Neural-network predictions

When SrCrPdAs2 (No. 119) is calculated with ML-r²SCAN, the logarithmic volume derivative of the magnetic moment is 0.6.
When NbCo2Ga3 (No. 65) is calculated with ML-r²SCAN, the magnetic polarization J is 0.00 T.
When CaDy2Os2S2O14 (No. 33) is calculated with ML-r²SCAN (remark: 4f levels left out), the estimated change in band gap per unit volumetric strain is -0.1 eV.
We ran ML-r²SCAN on Hf2Ni4GaCo (No. 164) and found that its Drude plasma energy (maximum over directions) is 3.8 eV.